# Estimates from a network trained on simulations for possibly hypothetical materials (not calculations)

When Cs2Ba2Ca3H8S2 (I4/mmm) is calculated with ML-DFT-HSE06, the ε_∞ is 3.58. When lithium metathiogermanate (#169) is calculated with ML-DFT-r2SCAN, the ε_∞ (r2SCAN) is 4.39. When La3TeO6Cl3 (P63/m) is calculated with ML-DFT-r2SCAN, the ε_∞ is 4.04. We ran ML-r2SCAN+U and HSE06 on ZnMo3F20 (#12) and found that its ε_∞ is 2.31. We ran ML-r2SCANh on Mn2SnGeC4 (Pmn21) and found that its ε_∞ is 10.3. We ran ML-DFT-HSE06 on Cs2AmTe3O12 (#14) and found that its ε_∞ is 3.60. We ran ML-DFT-HSE06 on Cd2ScGaS5 (#36) and found that its ε_∞ is 5.87. We ran ML-DFT-r2SCAN on ordered BaSn1.8Ge1.2O4 (#190) and found that its ε_∞ (r2SCAN) is 5.23. We ran ML-DFT-HSE06 on ordered Rb0.5Li0.5NH2 (#180) and found that its ε_∞ is 2.61. We ran ML-DFT-r2SCAN on Ti3Be4Al4Zn3Ir4 (F-43m) and found that its ε_∞ (r2SCAN) is 23.2. We ran ML-PBEsol+U on NiPd4O5 (#40) and found that its ε_∞ is 12.8. When HgZn5Sn6As12 (C2/m) is calculated with ML-r2SCANh, the ε_∞ is 13.6. When FeClF6 (#4) is calculated with ML-r2SCAN+U and HSE06, the ε_∞ is 2.42. When RbNaLaTaO5 (#129) is calculated with ML-DFT-r2SCAN, the ε_∞ is 3.33. We ran ML-r2SCANh on Na3Al4GaAs6 (#143) and found that its ε_∞ is 7.86. We ran ML-DFT-r2SCAN on Cs4TcRhF14 (R3) and found that its ε_∞ (r2SCAN) is 2.59. When Sr2ZnO2S (#43) is calculated with ML-DFT-r2SCAN, the ε_∞ (r2SCAN) is 4.06. We ran ML-r2SCAN and r2SCAN+rVV10 on RbLaSe2 (#166) and found that its ε_∞ is 4.80. When ordered Na1.2Li0.8BaMgH6 (#1) is calculated with ML-DFT-r2SCAN, the ε_∞ (r2SCAN) is 3.70. When Mg6HfS8 (Fm-3m) is calculated with ML-DFT-HSE06, the ε_∞ is 5.13. When CsCa(CO3)F (#189) is calculated with ML-DFT-r2SCAN, the ε_∞ is 2.48. When dicesium trisulfide (#36) is calculated with ML-r2SCAN and r2SCAN+rVV10, the ε_∞ is 3.62. We ran ML-DFT-HSE06 on NiAl6TiO12 (#146) and found that its ε_∞ is 3.54. When Sr2Mg2Te3O (#31) is calculated with ML-r2SCAN and r2SCAN+rVV10, the ε_∞ is 5.27.